Approximate values from a learned model for known or invented materials

Zr4Mn4Te9Se3 (space group Ama2, #40) by ML-r2SCAN+rVV10 => predicted volumetric deformation potential of the energy gap 2.07 eV
CeAsO4 (cerous arsenate) (space group P21/c, #14) by ML-r2SCAN+U => predicted volumetric deformation potential of the energy gap 1.08 eV
Cs3Tm2(NH2)9 (space group R-3c, #167) by ML-DFT (r2SCAN) (remark: 4f levels left out) => predicted volumetric deformation potential of the energy gap -3.81 eV
MnAl2Se3S (space group P1, #1) by ML-DFT (r2SCAN) => predicted volumetric deformation potential of the energy gap 1.66 eV
GaAlTe5 (space group Cm) by ML-r2SCAN+rVV10 => predicted volumetric deformation potential of the energy gap 1.21 eV
Mn4P6N12O (space group I-43m, #217) by ML-DFT (r2SCAN) => predicted volumetric deformation potential of the energy gap 2.30 eV
NiC2Cl7O6 (space group P-1, #2) by ML-DFT (r2SCAN) => predicted volumetric deformation potential of the energy gap 0.32 eV
SrCaFeO3Cl (space group P4/nmm, #129) by ML-DFT (r2SCAN) => predicted volumetric deformation potential of the energy gap -0.05 eV
CaAl2Te2S2 (space group R-3m, #166) by ML-DFT (r2SCAN) => predicted volumetric deformation potential of the energy gap 1.60 eV
C21H19Ga (space group P1, #1) by ML-r2SCAN+rVV10 => predicted volumetric deformation potential of the energy gap 1.33 eV
K2Ti2O3Se2 (space group C2/m) by ML-DFT (r2SCAN) => predicted volumetric deformation potential of the energy gap 0.45 eV
BaSm2S4 (space group P-1, #2) by ML-r2SCAN+rVV10 (remark: 4f levels left out) => predicted volumetric deformation potential of the energy gap 3.00 eV
CaAgCoO3 (space group P21/m, #11) by ML-DFT (r2SCAN) => predicted volumetric deformation potential of the energy gap -0.14 eV
KThF5 (space group I41/a, #88) by ML-DFT (r2SCAN) => predicted volumetric deformation potential of the energy gap -2.09 eV
Ba3ScSn2S8 (space group Cm, #8) by ML-r2SCAN+rVV10 => predicted volumetric deformation potential of the energy gap 0.68 eV
Fe2InGaS4 (space group I-42m, #121) by ML-DFT (r2SCAN) => predicted volumetric deformation potential of the energy gap 1.00 eV
C15H8ClN2O3Re (space group C2/m, #12) by ML-DFT (r2SCAN) => predicted volumetric deformation potential of the energy gap 0.39 eV
CdGa2As2O7 (space group R32) by ML-DFT (r2SCAN) => predicted volumetric deformation potential of the energy gap -2.59 eV
C18H14Cl4S2O6 (space group P-1, #2) by ML-r2SCAN+rVV10 => predicted volumetric deformation potential of the energy gap 0.99 eV
Y2RhCrO6 (space group P21/c) by ML-r2SCAN+U => predicted volumetric deformation potential of the energy gap -2.03 eV
Sm4Y2Ni3Pt3O18 (space group P21/c) by ML-r2SCAN+U (remark: 4f levels left out) => predicted volumetric deformation potential of the energy gap -1.96 eV
Cs2NaHfTa3Ti2Se18 (space group Pm, #6) by ML-r2SCAN+U => predicted volumetric deformation potential of the energy gap 0.91 eV
Ag3Bi3GeS8 (space group R-3m, #166) by ML-r2SCAN+rVV10 => predicted volumetric deformation potential of the energy gap 3.58 eV
C12H14Br2N2O4Zn (space group P-1, #2) by ML-r2SCAN+rVV10 => predicted volumetric deformation potential of the energy gap 0.96 eV
Sr2GaSbS5 (space group Cmc21, #36) by ML-r2SCAN+rVV10 => predicted volumetric deformation potential of the energy gap 1.18 eV
Nd(SO4)(OH) (space group P21/c) by ML-DFT (r2SCAN) (remark: 4f levels left out) => predicted volumetric deformation potential of the energy gap -2.39 eV
CaSmAlO4 (space group I4mm, #107) by ML-r2SCAN+U (remark: 4f levels left out) => predicted volumetric deformation potential of the energy gap 1.05 eV
Cr3Fe8Te6W5O42 (space group P1, #1) by ML-r2SCAN+U => predicted volumetric deformation potential of the energy gap 1.40 eV
Rb3Er2Br9 (space group R-3c, #167) by ML-r2SCAN+rVV10 (remark: 4f levels left out) => predicted volumetric deformation potential of the energy gap 2.07 eV
IrPTe (space group P21/c, #14) by ML-DFT (r2SCAN) => predicted volumetric deformation potential of the energy gap -1.63 eV
SrRu2O6 (space group P312, #149) by ML-DFT (r2SCAN) => predicted volumetric deformation potential of the energy gap 0.77 eV